{"compound": "hexagonal ZnO(11-20)/hexagonal WSe2(0001)", "method": "ML-r2SCAN+rVV10 with HSE06 band edges", "valence-band offset (ZnO minus WSe2) [eV]": -1.45}